# Surrogate-model predictions for materials that may not exist (not simulated directly)

We ran ML-r²SCAN+rVV10 on ML SnSe supported on V(110) and found that its unrelaxed work of separation is 4.39 J/m². We ran ML-r²SCAN with HSE06 band edges on Ce on Ho's site in HoAsO4 (space group I41/amd) (remark: further charges may be stable; 4f levels left out) and found that its transition level above valence band (+1/0) is 3.01 eV. We ran ML-r²SCAN+rVV10 on AgCuInGaTe4 (space group I-4, #82) (temperature: 300) and found that its mean lattice thermal conductivity with one isotope of each element at 300 K by the Boltzmann equation in r2SCAN is 3.5 W/(m K). We ran ML-r²SCAN+U on Mg2VTaO6 (space group P1, #1) (T/K = 300) and found that its isotopically pure lattice thermal conductivity is 7.9 W/(m K). When the Ag(111)–Mg2SiO4(100) (olivine type) interface is calculated with ML-r²SCAN+rVV10 (remark: this method failed a lab check), the work of separation is 0.77 J/m². When Cs4Ta7Se14 (space group P-6) is calculated with ML-r²SCAN, the bulk modulus is 43.7 GPa. When a-Ti-Ta-Nb-O (cation ratio Ti:Ta:Nb = 66:19:15) is calculated with ML-r²SCAN+rVV10 (remark: a learned potential made the glass), the formation energy is -3.17 eV/atom. When La7InNb8S8N16 (space group Cm, #8) is calculated with ML-HSE06, the energy of formation is -1.39 eV per atom. We ran an ML model of a dielectric-dependent hybrid with spin–orbit coupling on the La0.5Y0.5InO3–LaScO3 heterointerface on a (001) SrTiO3 substrate (remark: this method failed a lab check) and found that its hole barrier from the first layer into the second is 0.17 eV. When FeSc10CrTa2Sb10O48 (space group P1, #1) is calculated with ML-HSE06, the estimated band gap is 3.38 eV. When a film of monoclinic MgGeO3(010) on cubic BaO(100), coincidence cell 2 is calculated with ML-r²SCAN+rVV10 with HSE06 band edges, the valence offset (film less substrate) is -2.31 eV. We ran ML-HSE06 on Cs3K3Ba4Ta2O12 (space group Cm, #8) and found that its electronic permittivity is 3.24. When ML WS2 supported on Cu(110) is calculated with ML-r²SCAN+rVV10 with HSE06 band edges (remark: this method failed a lab check), the electron barrier is 0.56 eV. When trigonal SrMg2N2(0001) covered by hexagonal NiAs(10-10) is calculated with ML-r²SCAN+rVV10 (remark: this method failed a lab check), the work of separation is 1.02 J/m². When the MgS0.9375Se0.0625–GaAs0.125Sb0.875 heterointerface on a (110) InP substrate is calculated with ML-HSE06 with spin–orbit coupling (remark: this method failed a lab check), the electron barrier from the first layer into the second is -0.24 eV. We ran ML-PBEsol on the (011) face of Cu5InO4 (space group C2/c, #15) and found that its surface energy is 0.63 J/m².